Calculated results with some random noise added

Within approximate HSE06, substitutional Li on the Zn sublattice in wurtzite ZnO (remark: a level of Li_Zn(0) may be missing; Li_Zn probably holds its hole too weakly here) is found to have a transition level below conduction band (0/-1) of 2.66 eV.
Within approximate HSE06, In at a site normally held by Hf directly beside a single Y atom replacing Hf in monoclinic HfO2 (remark: the host may rearrange around In_Hf–Y_Hf(0)) is found to have a binding energy (attraction positive) for In_Hf(0) + Y_Hf(0) → In_Hf–Y_Hf(0) of 1.44 eV.